Machine-learning estimates, not calculations

We ran ML-predicted r2SCAN+rVV10 on copper germanium telluride (101) [Imm2]/lead selenide (111) [Fm$\bar{3}$m] (remark: this method failed a lab check: work of separation) and found that its work of separation is 0.44 J/m².
We ran ML-predicted r2SCAN+rVV10 on YbIn (100) [Pm$\bar{3}$m]/bismuth metasilicate (100) [Cmc2$_{1}$] (remark: this method failed a lab check: work of separation) and found that its work of separation is 2.7 J/m².
When YPd$_{3}$ (100) [Pm$\bar{3}$m]/nickel antimonide (10$\bar{1}$1) [P6$_{3}$/mmc] is calculated with ML-predicted r2SCAN+rVV10, the work of separation is 2.96 J/m².
When gold (111) [Fm$\bar{3}$m]/niobium monoxide (100) [Pm$\bar{3}$m] is calculated with ML-predicted r2SCAN+rVV10, the work of separation is 3.14 J/m².
When yttrium monoselenide (100) [Fm$\bar{3}$m]/RbHoSe$_{2}$ (11$\bar{2}$0) [R$\bar{3}$m] is calculated with ML-predicted r2SCAN+rVV10 (remark: this method failed a lab check: work of separation), the work of separation is 0.77 J/m².
We ran ML-predicted r2SCAN+rVV10 on P42/mnm MoO2(001) on Pm-3m Ca3BiN(100) (remark: this method failed a lab check: work of separation) and found that its work of separation is 2.13 J/m².
We ran ML-predicted r2SCAN+rVV10 on gallium antimonide (110) [F$\bar{4}$3m]/hafnium trisulfide (001) [P2$_{1}$/m] and found that its work of separation is 0.22 J/m².
When barium titanate (100) [P4mm]/BaZrN$_{2}$ (001) [P4/nmm] is calculated with ML-predicted r2SCAN+rVV10, the work of separation is 3.05 J/m².